# Approximate values from a learned model for possibly hypothetical materials (not simulated directly)

CdClCs4O15Sb5 (space group P4) by ML-r2SCAN -> largest longitudinal piezoelectric voltage constant 21 mV m/N
Ge2SSe (space group R3m) by ML-r²SCAN+rVV10 and r²SCAN -> largest longitudinal piezoelectric voltage constant 340 mV m/N
OSe3W2 (space group P3m1) by ML-r²SCAN+rVV10 and r²SCAN -> largest longitudinal piezoelectric voltage constant 29 mV m/N
GeO8Pb6 (space group P63mc) by ML-r2SCAN -> largest longitudinal piezoelectric voltage constant 51 mV m/N
Zr9VO20 (space group P1) by ML-r²SCAN+U and HSE06 -> largest longitudinal piezoelectric voltage constant 20 mV m/N
Mo2O9Sr3Ti (space group C2) by ML-r²SCAN+U and PBEsol+U -> largest longitudinal piezoelectric voltage constant 9 mV m/N
In2Se6Zn3 (space group P3m1) by ML-r²SCAN+rVV10 and r²SCAN -> largest longitudinal piezoelectric voltage constant 58 mV m/N
As2Hf3Ni4Sb2 (space group Pm) by ML-r2SCAN -> largest longitudinal piezoelectric voltage constant 16 mV m/N
Cs4CdV5O15Cl (space group P4) by ML-r2SCAN -> largest longitudinal piezoelectric voltage constant 270 mV m/N
MgO6PdSe (space group P312) by ML-r2SCAN -> largest longitudinal piezoelectric voltage constant 10 mV m/N
ordered Mg0.75Hg0.25Te (space group P-43m) by ML-r²SCAN+rVV10 and r²SCAN -> largest longitudinal piezoelectric voltage constant 49 mV m/N
K3MnCrO8 (space group R3m) by ML-r2SCAN -> largest longitudinal piezoelectric voltage constant 42 mV m/N
Hg8SiSn2Te18Zn4 (space group P21) by ML-r2SCAN -> largest longitudinal piezoelectric voltage constant 25 mV m/N
ordered Ba0.5Ca1.5MnO4 (space group P4mm) by ML-r²SCAN+U and HSE06 -> largest longitudinal piezoelectric voltage constant 16 mV m/N
CaMnO6Te (space group P42nm) by ML-r²SCAN+U and HSE06 -> largest longitudinal piezoelectric voltage constant 16 mV m/N
BInMgS4 (space group I-4) by ML-r²SCAN+rVV10 and r²SCAN -> largest longitudinal piezoelectric voltage constant 73 mV m/N
Zn4CoTe4Se (space group I-4) by ML-r²SCAN+rVV10 and PBEsol+U -> largest longitudinal piezoelectric voltage constant 5 mV m/N
ordered RbInTe0.5S1.5 (space group C2) by ML-r2SCAN -> largest longitudinal piezoelectric voltage constant 130 mV m/N
Ca3O9Tm4 (space group R3) by ML-r2SCAN -> largest longitudinal piezoelectric voltage constant 29 mV m/N
Se4TcW (space group P-6m2) by ML-r²SCAN+rVV10 and r²SCAN -> largest longitudinal piezoelectric voltage constant 9 mV m/N
CdGdNaO6W (space group P21) by ML-r²SCAN and HSE06 -> largest longitudinal piezoelectric voltage constant 37 mV m/N
C4CsF9O3S (space group P21) by ML-r²SCAN+rVV10 and HSE06 -> largest longitudinal piezoelectric voltage constant 177 mV m/N
GaN2Rh (space group Pna21) by ML-r2SCAN -> largest longitudinal piezoelectric voltage constant 26 mV m/N
Mg4MnSTe4 (space group I-4) by ML-r²SCAN+rVV10 and PBEsol+U -> largest longitudinal piezoelectric voltage constant 62 mV m/N